W2AlSrO8 (No. 14); ML-PBE0; estimated Eg 2.32 eV